Machine-learning estimates for possibly hypothetical materials (not first-principles results)

At the ML-r2SCAN+rVV10 with HSE06 band edges level, the lithium niobate (11−20)–potassium(110) interface shows an n-SBH of 0.27 eV.
At the ML-r2SCAN level, MnFeCoNi3 (space group Pmc2_1) shows a K_0 of 184 GPa.
According to ML-r2SCAN, BaCu2Sb2 (space group P4/nmm) has a bare plasma frequency ω_pl of 4.48 eV.
According to ML-r2SCAN with hybrid band edges, gallium nitride with an Al0.5Zr0.5O1.5Sb0.17 overlayer (remark: a learned potential made the glass; this method failed a lab check) has a barrier height for electrons going from the semiconductor to the insulator of 1.51 eV.
According to ML-r2SCAN+rVV10, a GdBiTe3(12-32) slab (space group R3m) has a surface energy per unit area of 0.49 J m⁻².
According to ML-r2SCAN+rVV10, (In0.64Al0.26Ga0.1)2O3 glass (remark: a learned potential made the glass) has a mass density (ρ) of 5.89 g/cm^3.
According to ML-r2SCAN, Li2Ca2(CO3)3 (space group Amm2) (calculated at 300 K) has an isotope-pure lattice thermal conductivity (LTC) of 2.43 W/m·K.
According to ML-r2SCAN+rVV10, TiNb2Te2Se4 (space group Cm) has a predicted bandgap energy of 0.00 eV.
According to ML-r2SCAN, Bi6O8Se (space group P4/mmm) has an electron effective mass of 0.29 m0.
According to ML-r2SCAN+rVV10, NaErS2(10-14) on a titanium nitride (100) substrate (remark: this method failed a lab check) has a work of separation per unit area of 0.86 J m⁻².
At the ML-r2SCAN level, Ba2InPt4Zn3 (space group P-4m2) shows a formation energy per atom of -0.72 eV atom⁻¹.
According to ML-r2SCAN+rVV10, Ta3Ga2 (space group P4/mbm) has a K_0 of 202 GPa.
According to ML-r2SCAN with HSE06 band edges, α-Ga2O3(0001) with a HfW2 overlayer (remark: this method failed a lab check) has an n-SBH of 0.15 eV.
At the ML-r2SCAN level, Ta2Cu3Sn4Sb10 (space group P3m1) shows a predicted bandgap energy of 0.00 eV.
According to ML-r2SCAN, K2BaSrAsP (space group P3m1) has an electron effective mass of 0.31 m0.
According to ML-r2SCAN, YMgNiPd (space group F-43m) has a bare plasma frequency ω_pl of 5.93 eV.
At the ML-r2SCAN level, Si23.5Al9.7Zr4.1O48.2N14.4 glass (remark: a learned potential made the glass) shows a static dielectric constant of 7.32.
At the ML-r2SCAN level, Hf10Ag6As6AuO40 (space group P-3m1) shows a high-frequency dielectric constant of 5.10.
According to ML-r2SCAN, LiPS2 (space group C2/c) has a static k value of 12.3.
According to ML-RPBE, a Si3P4(110) slab (space group P-43m) has a RPBE adsorption energy of H of -0.17 eV.
According to ML-r2SCAN+rVV10, an AlSbTe(110) slab (space group P2_13) has a surface energy per unit area of 0.53 J m⁻².
At the ML-r2SCAN level, Hf3Co2Cu (space group P4/mmm) shows a bare plasma frequency ω_pl of 3.71 eV.
According to ML-r2SCAN, the (0001) surface of Ta2Hg4N (space group P-3m1) has a work function of 4.55 eV.
At the ML-HSE06 level, Al_{Si} in silicon(IV) oxide (SiO2) (space group I-42d) (remark: further charges may be stable) shows a (0/1-) level relative to the valence band maximum of 1.63 eV.